Estimates, from a fitted model

For each compound: ML-estimated Young's modulus [GPa]; ML-estimated thermal conductivity κ [W/(m K)]; ML-estimated formation enthalpy [eV per atom]; ML-estimated nanoindentation hardness [GPa]; ML-estimated Debye temperature [K]
SnTe3: 32.3 3.6 -0.17 0.76 150
Cr1 Ga3 Nb1: 192 3.4 -0.26 5.7 350
Al₁.₄₉Sb₀.₅₁Se₀.₀₀₃: 75 25 -0.04 2.50 300
Ti2Ir3Fe (space group Fd-3m): 277 11 -0.63 8.4 330
Al4 Au9: 102 31 -0.34 3.05 210
Li1 V1 W1: 123 26 0.09 3.81 310
C2 Er2 O7: 138 2.4 -2.77 5.3 440
SrMo₀.₉Cr₀.₁O₄: 85 3.2 -2.65 3.35 360
Ta₀.₂Ti₂.₈AlC₂: 297 26 -0.83 8.4 710
C3 Hf1 Ti1 W1: 480 17 -0.76 26.4 610
Er2Yb2Sc2Si6O21: 198 4.1 -3.53 10.7 530
Ca3MoO6 (space group Fm-3m): 158 3.2 -2.92 6.3 500
Mo₀.₀₅O₃W₀.₉₅ (space group Cmcm): 194 5.9 -2.17 7.8 400
Ni0.9Sn0.1 (space group Fm-3m): 201 53 -0.11 3.25 390
Ca1 Te4: 42.4 7.2 -0.69 1.07 170
Co1 Mn1 N4 Nb1 Ta1: 301 9 -0.85 13.0 500
B2 Mn1 P1 Zr4: 255 12 -0.92 13.1 470
Be0.95Al0.05: 276 100 -0.03 7.7 1200
Ti₃Mg₀.₁₁Al₀.₉₉C₁.₈: 281 29 -0.80 7.5 730
C3 Ga3 Tm1: 264 9 -0.21 11.0 520
TiB0.0388C0.9312: 459 39 -0.96 28.9 940
Cs2 Ge1 Mg1: 13.8 0.8 -0.26 0.96 120
Na₀.₉₂K₀.₀₈: 5.1 73 0.00 0.126 150
ordered TiSn₀.₅Si₀.₅: 164 16 -0.60 7.1 420
Ce₀.₄₆Ta₀.₅₄P₂ (space group P6/mmm): 181 4.3 -0.94 8.3 380
O3 Sn1 Tb1: 127 2.6 -2.83 8.0 350
CdO₀.₉₇Te₀.₀₃: 119 5.2 -1.33 3.62 330
Ti₀.₇₈Nb₀.₂₂C (space group Fm3̄m): 482 39 -0.94 31.8 870
Ti₀.₇V₀.₃ (space group Im3̄m): 77 14 0.00 2.62 280
Mn3Ga5: 126 8 -0.20 4.56 340
Ge1 Pt3: 160 1.5 -0.40 3.25 240
Au7 Eu2: 72 34 -0.54 1.96 150